# Properties predicted by machine learning for possibly hypothetical materials (not first-principles results)

With ML-r2SCAN, we obtain for Hg2Zr3O8 (space group C2/m, No. 12) a modulus of rigidity of 25 GPa.

With ML-r2SCAN, we obtain for NbIr2Zn3 (space group Pnma) a modulus of rigidity of 60 GPa.